Neural-network predictions

With ML-r2SCAN+rVV10, we obtain for KAl₁₄Si₇O₂₈F₁₅ (space group P1) a bulk modulus of 91 GPa.
Calculations on ordered Ca₀.₅Sr₀.₅Te (space group P4/mmm) with ML-r2SCAN+rVV10 yield a bulk modulus of 39.0 GPa.